Compound & Space group & Case & Functional & Remark & Result \\
\hline
Na(110) bonded to LiCl(110) & - & - & ML-r²SCAN+rVV10 & this method failed a lab check & ideal work of separation 0.27 J m⁻² \\
Ca$_{2}$SiO$_{4}$ (C2S) & Pnma & - & ML-DFT-r2SCAN & without LO-TO splitting & highest phonon wavenumber at q = 0 (without LO–TO splitting) 945 cm-1 \\
PbZr$_{x}$Ti$_{1-x}$O$_{3}$ (x = 0.75)/SrZrO$_{3}$ heterojunction on PbZr$_{0.75}$Ti$_{0.25}$O$_{3}$(001) & - & - & an ML model of a dielectric-dependent hybrid+SOC & this method failed a lab check & valence band offset of the first layer with respect to the second layer 1.27 eV \\
Pd$_{3}$Mo deposited on ZrO$_{2}$, interfacial oxygen 7 nm⁻² & - & - & ML-DFT-r2SCAN & a learned potential made the glass & unrelaxed interfacial separation energy per unit area 2.59 J m⁻² \\
Li$_{3}$AcIn$_{3}$I$_{14}$Br & P2$_{1}$/c & - & ML-r²SCAN+rVV10 & without LO-TO splitting & highest phonon wavenumber at q = 0 (without LO–TO splitting) 270 cm-1 \\
La$_{2}$MnZnN (lanthanum manganese zinc nitride) & P4/mmm & (104) surface plane & ML-DFT-PBEsol & - & work function φ 2.85 eV \\
Rb2Ca2HgAs3 & P41212 & - & ML-DFT-r2SCAN & - & E$_{form}$ -0.85 eV atom⁻¹ \\
Na$_{2}$IrH$_{7}$ (sodium iridium hydride) & C2/c & - & ML-r²SCAN+rVV10 & - & valence-band hole effective mass 3.6 m_0 \\
a-Si$_{0.77}$Ta$_{0.14}$Ti$_{0.09}$O$_{1.19}$N$_{0.586}$ & - & - & an ML model of a learned potential & - & density ρ 3.45 g/cm³ \\
Sc2AlPSe4 & P-3m1 & neutral Se vacancy, Se-rich & ML-DFT-HSE06 & - & ΔE$_{f}$ 2.82 eV \\
Mg$_{2}$HfSnN$_{4}$ (magnesium hafnium tin nitride) & P2/m & (10$\bar{1}$) surface plane & ML-DFT-r2SCAN & - & ionisation energy 4.45 eV \\
TiZr on amorphous SiO2 & - & - & ML-DFT-r2SCAN & a learned potential made the glass; this method failed a lab check & effective work function (EWF) 3.69 eV \\
CaAl2O4 & Pna21 & interstitial O & ML-DFT-HSE06 & further charges may be stable & (+/0) level relative to the valence band maximum 0.88 eV \\
Fr(NH3)2NH2 & C2221 & - & ML-r²SCAN+rVV10 & - & effective mass of electrons 0.43 m_0 \\
Sn$_{2}$SiSe$_{4}$ & Cm & Cl incorporated on the Se sublattice & ML-DFT-HSE06 & further charges may be stable & (+/0) level relative to the valence band maximum 0.86 eV \\
tetragonal TaO$_{2}$(100) on a cubic KZnF$_{3}$(100) substrate & - & - & ML-r²SCAN+rVV10 with HSE06 band edges & this method failed a lab check & Schottky barrier Φ$_{n}$ 1.06 eV \\
CsZnAs (cesium zinc arsenide) & P$\bar{6}$m2 & 300 K & ML-r²SCAN+rVV10 & - & lattice thermal conductivity κ$_{pure}$ of isotopically pure material 3.22 W m⁻¹ K⁻¹ \\
CaAl$_{2}$Se$_{2}$S$_{2}$ & P2$_{1}$ & - & ML-DFT-r2SCAN & - & average lattice thermal conductivity κ$_{L}$ at 300 K without isotope scattering (Boltzmann transport equation, r2SCAN) 1.12 W m⁻¹ K⁻¹ \\
Sm$_{3}$BeAlO$_{7}$ (samarium beryllium aluminum oxide) & P6$_{3}$ & neutral O vacancy, O-rich & ML-DFT-r2SCAN & - & ΔE$_{f}$ 6.60 eV \\
cubic Co(110) on a hexagonal ZnO(10$\bar{1}$0) substrate & - & - & ML-r²SCAN+rVV10 with HSE06 band edges & this method failed a lab check & Schottky barrier Φ$_{n}$ 0.17 eV \\
Ga$_{3}$Se$_{4}$ (gallium selenide) & P6$_{3}$cm & - & ML-DFT-r2SCAN & - & estimated band gap E$_{g}$ 1.35 eV \\
La$_{2}$Zn$_{2}$S$_{5}$ (lanthanum zinc sulfide) & C2/c & - & ML-DFT-r2SCAN & - & E$_{form}$ -1.77 eV atom⁻¹ \\
InHoS$_{2}$ (indium holmium sulfide) & Pnma & (011) surface plane & ML-DFT-r2SCAN & - & surface energy γ 0.43 J m⁻² \\
hafnium in silver at 900 K & - & - & ML-DFT-r2SCAN & - & GB segregation free energy -0.08 eV \\